| Crystal | Theory | Remark | Result |
|---|---|---|---|
| WZr on amorphous Al2O3 | ML-DFT-r2SCAN | a learned potential made the glass; this method failed a lab check | metal gate effective work function 3.7 eV |
| Nb(110) on Ga2O3(0001) (corundum structure) | ML-r2SCAN+rVV10 with HSE06 band edges | - | φBn 0.7 eV |